Estimates for ideal, clean interfaces

ML-estimated r²SCAN+rVV10 gives NiSi(011) on top of RbLaS2(10-11) (remark: this method failed a lab check: work of separation) a work of separation of 1.05 J/m².
ML-estimated r²SCAN+rVV10 gives LiF(100) on top of Na3OCl(100) a work of separation of 0.52 J/m².
ML-estimated r²SCAN+rVV10 predicts that AgGaS2(110) on top of NdRhO3(100) has a work of separation of 1.37 J/m².
ML-estimated r²SCAN+rVV10 gives K3Bi(0001) on top of B6P(01-12) a work of separation of 0.6 J/m².
ML-estimated r²SCAN+rVV10 predicts that Pm-3m KZnF3(110) on I4/mmm Bi2O2Te(103) has a work of separation of 0.57 J/m².
ML-estimated r²SCAN+rVV10 predicts that InGaP2(001) [zincblende (100)] on top of Cs2O(10-14) has a work of separation of 1.13 J/m².
ML-estimated r²SCAN+rVV10 predicts that R-3m NaYS2(10-11) on I4/mmm La2O2Te(101) has a work of separation of 0.78 J/m².
ML-estimated r²SCAN+rVV10 gives Pt3Sn(111) on W-ended WC(0001) (tungsten carbide structure) (remark: this method has passed no lab check, and failed one on pairs that react) a work of separation of 4.8 J/m².
ML-estimated r²SCAN+rVV10 predicts that Nb3S4(10-10) on top of SiGe(110) (remark: this method failed a lab check: work of separation) has a work of separation of 1.71 J/m².
ML-estimated r²SCAN+rVV10 gives LaTe(100) on top of RbCaF3(110) (remark: this method failed a lab check: work of separation) a work of separation of 0.9 J/m².
ML-estimated r²SCAN+rVV10 predicts that Os(0001) on top of TaGe2(0001) has a work of separation of 4.41 J/m².
ML-estimated r²SCAN+rVV10 gives wurtzite CuI(0001)B on top of PbBr2(001) a work of separation of 0.21 J/m².
ML-estimated r²SCAN+rVV10 predicts that Y2C(10-14) on top of WO3(001) (remark: this method failed a lab check: work of separation) has a work of separation of 3.85 J/m².
ML-estimated r²SCAN+rVV10 predicts that I4/mmm VNi3(112) on Fddd TiGe2(010) has a work of separation of 3.55 J/m².
ML-estimated r²SCAN+rVV10 gives Li(110) on top of SrF2(111) (remark: this method failed a lab check: work of separation) a work of separation of 0.52 J/m².
ML-estimated r²SCAN+rVV10 predicts that Pt2Si3(10-10) on top of ErAs(100) has a work of separation of 1.51 J/m².
ML-estimated r²SCAN+rVV10 gives TiIr3(110) on top of Bi2GeTe4(0001) (remark: this method failed a lab check: work of separation) a work of separation of 2.29 J/m².
ML-estimated r²SCAN+rVV10 predicts that BaCeO3(010) on top of Ba3In2O6(001) has a work of separation of 2.04 J/m².
ML-estimated r²SCAN+rVV10 gives I4/mcm Ta2B(101) on R-3m Bi2Te2S(0001) (remark: this method failed a lab check: work of separation) a work of separation of 1.87 J/m².
ML-estimated r²SCAN+rVV10 predicts that Pm-3n Nb3Ge(100) on Fm-3m NdTe(100) has a work of separation of 1.87 J/m².
ML-estimated r²SCAN+rVV10 gives NdSb(100) on top of tetragonal BaTiO3(100) (remark: this method failed a lab check: work of separation) a work of separation of 1.15 J/m².
ML-estimated r²SCAN+rVV10 gives Hf5Te4(100) on top of Zr3Ge(100) a work of separation of 1.69 J/m².
ML-estimated r²SCAN+rVV10 gives the Cu(001)–TiC(001) interface (remark: this method has passed no lab check, and failed one on pairs that react) a work of separation of 2.43 J/m².
ML-estimated r²SCAN+rVV10 gives FeNi3(111) on top of Sb2Te3(0001) (remark: this method failed a lab check: work of separation) a work of separation of 1.49 J/m².